Machine-learning estimates, not calculations

{"compound": "cubic Ho2O3(110) on an orthorhombic YAlO3(001) substrate", "method": "ML-r2SCAN+rVV10", "work of separation [J/m²]": 2.01}
{"compound": "P213 CoSi(110) on Pnma Pd3B(001)", "method": "ML-r2SCAN+rVV10", "work of separation [J/m²]": 3.32}
{"compound": "orthorhombic HfSi(210) on a delafossite PtCoO2(0001) substrate", "method": "ML-r2SCAN+rVV10", "work of separation [J/m²]": 5.83}
{"compound": "tetragonal VNi3(001) on a hcp Lu(0001) substrate", "method": "ML-r2SCAN+rVV10", "work of separation [J/m²]": 4.17}